Estimated by a model fitted to DFT

ML-predicted HSE06 gives substitutional Be on the Hf site in the first coordination shell of the Lu-on-Hf substitution in ferroelectric orthorhombic HfO2 (remark: shallow levels aren't counted) a position of the 0/-1 level above the VBM of 1.07 eV. ML-estimated HSE06 predicts that C on N's site next to interstitial N in wurtzite GaN (P63mc) (remark: shallow levels aren't counted) has a transition level above valence band (+3/+2) of 0.4 eV.